Surrogate-model predictions

compound	space group	system	functional	remark	result
4H-SiC	-	defect pair of a substitutional Se impurity at the C site and a C self-interstitial	estimated hybrid DFT (HSE06)	shallow levels aren't counted	acceptor level (0/-1) below Ec 0.08 eV
monoclinic HfO2	-	defect pair of a substitutional Te impurity at the O site and a vacancy on the Hf sublattice	ML-predicted hybrid DFT (HSE06)	shallow levels aren't counted	transition level (-2/-4) below Ec 2.08 eV
AlN	-	defect pair of a substitutional O impurity at the N site and a substitutional Te impurity at the N site	ML-predicted hybrid DFT (HSE06)	shallow levels aren't counted	triple donor level (+3/+2) below Ec 5.46 eV
monoclinic ZrO2	P2_1/c, monoclinic	defect pair of a substitutional P impurity at the Zr site and a Be interstitial defect	ML-predicted hybrid DFT (HSE06)	shallow levels aren't counted	transition level (-1/-3) below Ec 0.36 eV